# Values estimated by a neural network for real and hypothetical materials (not simulated directly)

BaYZr<sub>4</sub>N<sub>7</sub> (P6<sub>3</sub>mc, No. 186)
functional: ML-DFT (r2SCAN)
mean lattice thermal conductivity with one isotope of each element at 300 K by the Boltzmann equation in r2SCAN: 5.3 W/(m K)

KLiSi<sub>2</sub>O<sub>5</sub> (P2<sub>1</sub>, No. 4), at T = 300 K
functional: ML-DFT (r2SCAN)
isotopically pure lattice thermal conductivity: 2.19 W/(m K)

TlK<sub>2</sub>Ga<sub>3</sub>Al<sub>4</sub>S<sub>12</sub> (P2<sub>1</sub>, No. 4), temperature: 300
functional: ML-DFT (r2SCAN)
mean lattice thermal conductivity with one isotope of each element at 300 K by the Boltzmann equation in r2SCAN: 0.50 W/(m K)

ErAgO<sub>2</sub> (P2<sub>1</sub>/c, No. 14)
functional: ML-DFT (r2SCAN)
mean lattice thermal conductivity with one isotope of each element at 300 K by the Boltzmann equation in r2SCAN: 3.5 W/(m K)

Ba<sub>5</sub>Sn<sub>2</sub>As<sub>6</sub> (Pbam, No. 55), at T = 300 K
functional: ML-r²SCAN+rVV10
isotopically pure lattice thermal conductivity: 1.62 W/(m K)

Li<sub>2</sub>GdGaGeTe<sub>6</sub> (I-4, No. 82)
functional: ML-DFT (r2SCAN)
mean lattice thermal conductivity with one isotope of each element at 300 K by the Boltzmann equation in r2SCAN: 1.10 W/(m K)

GaScSb2 (P-4m2), temperature: 300
functional: ML-DFT (r2SCAN)
mean lattice thermal conductivity with one isotope of each element at 300 K by the Boltzmann equation in r2SCAN: 7.2 W/(m K)

Cu2CdSnTe3S (Cm)
functional: ML-r²SCAN+rVV10
mean lattice thermal conductivity with one isotope of each element at 300 K by the Boltzmann equation in r2SCAN: 4.2 W/(m K)

Y2ZnHfO6 (P21/c), temperature: 300
functional: ML-DFT (r2SCAN)
mean lattice thermal conductivity with one isotope of each element at 300 K by the Boltzmann equation in r2SCAN: 2.98 W/(m K)

YGa2As2 (P2/m)
functional: ML-DFT (r2SCAN)
mean lattice thermal conductivity with one isotope of each element at 300 K by the Boltzmann equation in r2SCAN: 4.6 W/(m K)

K<sub>2</sub>H<sub>2</sub>P<sub>2</sub>O<sub>6</sub>·2H<sub>2</sub>O (P2<sub>1</sub>/c, No. 14), at T = 300 K
functional: ML-DFT (r2SCAN)
isotopically pure lattice thermal conductivity: 1.06 W/(m K)

CdSnNP (I2<sub>1</sub>2<sub>1</sub>2<sub>1</sub>, No. 24), at T = 300 K
functional: ML-DFT (r2SCAN)
isotopically pure lattice thermal conductivity: 15.2 W/(m K)

Zn<sub>2</sub>SnSiN<sub>4</sub> (I-4, No. 82), at T = 300 K
functional: ML-DFT (r2SCAN)
isotopically pure lattice thermal conductivity: 41 W/(m K)

Rb<sub>5</sub>PaO<sub>5</sub> (C2/c, No. 15)
functional: ML-DFT (r2SCAN)
mean lattice thermal conductivity with one isotope of each element at 300 K by the Boltzmann equation in r2SCAN: 1.31 W/(m K)

YCu3O2(SO3)2Br (Pmmn), at 300 K
functional: ML-DFT (r2SCAN)
isotopically pure lattice thermal conductivity: 1.09 W/(m K)

Cs<sub>3</sub>Ga<sub>6</sub>IrS<sub>12</sub> (R3, No. 146), temperature: 300
functional: ML-DFT (r2SCAN)
mean lattice thermal conductivity with one isotope of each element at 300 K by the Boltzmann equation in r2SCAN: 0.83 W/(m K)

SrCaPbS<sub>3</sub> (I4mm, No. 107), temperature: 300
functional: ML-r²SCAN+rVV10
mean lattice thermal conductivity with one isotope of each element at 300 K by the Boltzmann equation in r2SCAN: 3.4 W/(m K)

Lu<sub>2</sub>TaNbO<sub>8</sub> (I-4m2, No. 119)
functional: ML-DFT (r2SCAN)
mean lattice thermal conductivity with one isotope of each element at 300 K by the Boltzmann equation in r2SCAN: 4.4 W/(m K)

CuS<sub>2</sub>O<sub>5</sub> (C2/c, No. 15), at T = 300 K
functional: ML-DFT (r2SCAN)
isotopically pure lattice thermal conductivity: 1.68 W/(m K)

SnTa(AsO<sub>4</sub>)<sub>3</sub> (P4<sub>2</sub>mc, No. 105), at T = 300 K
functional: ML-DFT (r2SCAN)
isotopically pure lattice thermal conductivity: 2.28 W/(m K)

Y<sub>3</sub>IrO<sub>6</sub> (R-3, No. 148), at T = 300 K
functional: ML-DFT (r2SCAN)
isotopically pure lattice thermal conductivity: 8.8 W/(m K)

Li7AlNb2O10 (P-1), at 300 K
functional: ML-r²SCAN+U
isotopically pure lattice thermal conductivity: 3.07 W/(m K)

MgHg<sub>2</sub>S<sub>3</sub> (Cmc2<sub>1</sub>, No. 36)
functional: ML-DFT (r2SCAN)
mean lattice thermal conductivity with one isotope of each element at 300 K by the Boltzmann equation in r2SCAN: 0.70 W/(m K)

CsKO (P4/nmm, No. 129), at T = 300 K
functional: ML-r²SCAN+rVV10
isotopically pure lattice thermal conductivity: 1.14 W/(m K)

NaCa2SiP3 (P-1), temperature: 300
functional: ML-DFT (r2SCAN)
mean lattice thermal conductivity with one isotope of each element at 300 K by the Boltzmann equation in r2SCAN: 1.91 W/(m K)

MgGaAlSnN<sub>4</sub> (I-4, No. 82), at T = 300 K
functional: ML-DFT (r2SCAN)
isotopically pure lattice thermal conductivity: 61 W/(m K)

SrGa<sub>2</sub>Te<sub>4</sub> (Cccm, No. 66), at T = 300 K
functional: ML-r²SCAN+rVV10
isotopically pure lattice thermal conductivity: 1.80 W/(m K)

Li<sub>2</sub>Bi<sub>13</sub>SbSe<sub>7</sub>S<sub>15</sub> (P-31m, No. 162), at T = 300 K
functional: ML-r²SCAN+rVV10
isotopically pure lattice thermal conductivity: 1.17 W/(m K)

CuMg<sub>24</sub>Ni<sub>7</sub>O<sub>32</sub> (P2<sub>1</sub>, No. 4), at T = 300 K
functional: ML-r²SCAN+U
isotopically pure lattice thermal conductivity: 16.5 W/(m K)

Ba<sub>3</sub>Mn<sub>2</sub>TiO<sub>9</sub> (R-3m, No. 166), at T = 300 K
functional: ML-r²SCAN+U
isotopically pure lattice thermal conductivity: 6.1 W/(m K)

Tl4OIBr (P321), at 300 K
functional: ML-DFT (r2SCAN)
isotopically pure lattice thermal conductivity: 0.37 W/(m K)

Dy<sub>2</sub>OS<sub>2</sub> (Pnma, No. 62), temperature: 300
functional: ML-DFT (r2SCAN)
mean lattice thermal conductivity with one isotope of each element at 300 K by the Boltzmann equation in r2SCAN: 4.1 W/(m K)